Estimates for ideal, clean interfaces

With estimated r2SCAN+rVV10, we obtain for P6/mmm NbAu2(10-10) on Pm-3m TbZn(100) an ideal work of separation (W_sep) of 3.68 J/m2.

With estimated r2SCAN+rVV10, we obtain for Pmmn Cu3Ge(100) on I-4 BAsO4(100) (remark: this method failed a lab check: work of separation) an ideal work of separation (W_sep) of 0.38 J/m2.

With estimated r2SCAN+rVV10, we obtain for HfIr3 (111) (Pm-3m) on top of SrPd5 (0001) (P6/mmm) an ideal work of separation (W_sep) of 4.37 J/m2.

Calculations on Pm-3m AuZn(100) on C2/m In2Ge2O7(110) with estimated r2SCAN+rVV10 (remark: this method failed a lab check: work of separation) yield an ideal work of separation (W_sep) of 1.8 J/m2.